Compound; Method; Remark; Work of separation [J/m²]
interface between Al(001) and Y2SiO5(−111); ML-r2SCAN+rVV10; this method failed a lab check; 1.05
interface between Rh(001) and V-terminated VB2(0001); ML-r2SCAN+rVV10; this method failed a lab check; 6.32
interface between Bi(0001) and Ca-terminated CaSnO3(010); ML-r2SCAN+rVV10; this method failed a lab check; 0.39
Pb(111) on ZnF2(100) (rutile structure); ML-r2SCAN+rVV10; this method failed a lab check; 0.28